Surrogate-model predictions

We ran surrogate r2SCAN on vacancy-mediated Ba diffusion on the Nb sublattice in bcc Nb (space group Im-3m) and found that its migration barrier is 1.5 eV. We ran estimated HSE06 on vacancy-mediated Ni diffusion on the B sublattice in zinc-blende BAs (space group F-43m) (net charge 0) and found that its migration barrier is 3.56 eV. When vacancy-mediated Cu diffusion on the Ga sublattice in zinc-blende GaP (space group F-43m) (net charge -5) is calculated with surrogate r2SCAN, the migration barrier is 1.9 eV. When diffusion of interstitial Cr in anatase TiO2 (space group I4_1/amd) (doubly positive) is calculated with estimated HSE06, the migration barrier is 1.11 eV.